Approximate values from a learned model for materials that may not exist (not calculations)

LiInBr4O12 in bilayer form was studied in ML-r²SCAN+rVV10 (remark: this method failed a lab check), where its work of separation equals 0.510 J/m².

MnTe2 in bilayer form was studied in ML-r²SCAN+rVV10 (remark: this method failed a lab check), where its work of separation equals 0.384 J/m².

AlOBr in bilayer form was studied in ML-r²SCAN+rVV10 (remark: this method failed a lab check), where its work of separation equals 0.224 J/m².

NbReTe4 in bilayer form was studied in ML-r²SCAN+rVV10 (remark: this method failed a lab check), where its work of separation equals 0.347 J/m².

NiGa2Te4 in bilayer form was studied in ML-r²SCAN+rVV10 (remark: this method failed a lab check), where its work of separation equals 0.284 J/m².

Within ML-r²SCAN+rVV10, Li2WSe4 in bilayer form (remark: this method failed a lab check) is found to have a work of separation of 0.205 J/m².

Within ML-r²SCAN+rVV10, bilayer CuTe2 (remark: this method failed a lab check) is found to have a work of separation of 0.491 J/m².

Within ML-r²SCAN+rVV10, bilayer PbSe (remark: this method failed a lab check) is found to have a work of separation of 0.359 J/m².

Nb2GeTe4 in bilayer form was studied in ML-r²SCAN+rVV10 (remark: this method failed a lab check), where its work of separation equals 0.328 J/m².

bilayer Tl3Te4 was studied in ML-r²SCAN+rVV10 (remark: this method failed a lab check), where its work of separation equals 0.397 J/m².

Th2PS2 in bilayer form was studied in ML-r²SCAN+rVV10 (remark: this method failed a lab check), where its work of separation equals 0.305 J/m².

bilayer MnAs2Te4 was studied in ML-r²SCAN+rVV10 (remark: this method failed a lab check), where its work of separation equals 0.332 J/m².